Estimated by a model fitted to DFT

{"formula": "cubic VN(100)/β-DyH2(110) interface", "xc": "ML-r2SCAN+rVV10", "work of interfacial separation [J m⁻²]": 1.72}
{"formula": "Ta(110) bonded to BiOCl(001)", "xc": "ML-r2SCAN+rVV10", "remark": "this method failed a lab check: a work of adhesion's change between two substrates", "work of separation (WoS) [J m⁻²]": 0.72}
{"formula": "β-Co(100)/B2 HoHg(100) interface", "xc": "ML-r2SCAN+rVV10", "work of interfacial separation [J m⁻²]": 3.3}
{"formula": "cubic Ca(100)/hexagonal PtSn(10-10) interface", "xc": "ML-r2SCAN+rVV10", "work of interfacial separation [J m⁻²]": 2.01}
{"formula": "cubic TbHg(100)/cubic AuZn(110) interface", "xc": "ML-r2SCAN+rVV10", "work of interfacial separation [J m⁻²]": 2.53}
{"formula": "orthorhombic YGe3(010)/rhombohedral NaInSe2(10-14) interface", "xc": "ML-r2SCAN+rVV10", "remark": "this method failed a lab check: work of separation", "work of interfacial separation [J m⁻²]": 1.57}
{"formula": "tetragonal YSi2(001)/orthorhombic V6Si5(010) interface", "xc": "ML-r2SCAN+rVV10", "work of interfacial separation [J m⁻²]": 3.2}
{"formula": "R-3c Zr3O(0001) on P6/mmm YB2(11-20)", "xc": "ML-r2SCAN+rVV10", "work of interfacial separation [J m⁻²]": 3.39}
{"formula": "bixbyite Lu2O3(110)/cubic Bi4Si3O12(110) interface", "xc": "ML-r2SCAN+rVV10", "work of interfacial separation [J m⁻²]": 1.68}
{"formula": "Im-3m Li(110) on Fm-3m Co2MnGe(110)", "xc": "ML-r2SCAN+rVV10", "work of interfacial separation [J m⁻²]": 2.16}
{"formula": "tetragonal CuAu(101)/TiO2(112) (I4_1/amd) interface", "xc": "ML-r2SCAN+rVV10", "remark": "this method failed a lab check: work of separation", "work of interfacial separation [J m⁻²]": 0.61}
{"formula": "γ-Ni(111)/orthorhombic BaAu2P4(001) interface", "xc": "ML-r2SCAN+rVV10", "remark": "this method failed a lab check: work of separation", "work of interfacial separation [J m⁻²]": 3}
{"formula": "P-Ti3AlC(100)/cubic PbSe(110) interface", "xc": "ML-r2SCAN+rVV10", "remark": "this method failed a lab check: work of separation", "work of interfacial separation [J m⁻²]": 1.67}
{"formula": "hexagonal Sr(10-11)/hexagonal NbB2(10-11) interface", "xc": "ML-r2SCAN+rVV10", "work of interfacial separation [J m⁻²]": 1.96}
{"formula": "monoclinic Ba2TiO4(10-1)/orthorhombic YCrO3(100) interface", "xc": "ML-r2SCAN+rVV10", "work of interfacial separation [J m⁻²]": 1.77}
{"formula": "tetragonal MnPd(101)/cubic Cu3NbSe4(110) interface", "xc": "ML-r2SCAN+rVV10", "remark": "this method failed a lab check: work of separation", "work of interfacial separation [J m⁻²]": 1.55}
{"formula": "cubic NdB6(111)/rhombohedral Th3N4(0001) interface", "xc": "ML-r2SCAN+rVV10", "remark": "this method failed a lab check: work of separation", "work of interfacial separation [J m⁻²]": 1.46}
{"formula": "cubic HfC(100)/cubic SrTiO3(110) interface", "xc": "ML-r2SCAN+rVV10", "remark": "this method failed a lab check: work of separation", "work of interfacial separation [J m⁻²]": 1.55}
{"formula": "P-6m2 WC(11-20) on P63/mmc Hf3Al3C5(0001)", "xc": "ML-r2SCAN+rVV10", "work of interfacial separation [J m⁻²]": 3.87}
{"formula": "cubic ScSb(100)/hexagonal YCu5(10-10) interface", "xc": "ML-r2SCAN+rVV10", "work of interfacial separation [J m⁻²]": 1.7}
{"formula": "Al3Sc(111) bonded to Ga-terminated Ti2GaC(0001)", "xc": "ML-r2SCAN+rVV10", "remark": "this method has passed no lab check, and failed one on pairs that react", "work of separation (WoS) [J m⁻²]": 2.47}
{"formula": "orthorhombic Ag2GeS3(100)/monoclinic NdPO4(001) interface", "xc": "ML-r2SCAN+rVV10", "work of interfacial separation [J m⁻²]": 0.38}
{"formula": "cubic Fe4N(111)/antifluorite Rh2P(111) interface", "xc": "ML-r2SCAN+rVV10", "work of interfacial separation [J m⁻²]": 3.69}
{"formula": "hexagonal Nb4AlC3(0001)/hexagonal TaSi2(10-10) interface", "xc": "ML-r2SCAN+rVV10", "work of interfacial separation [J m⁻²]": 4.06}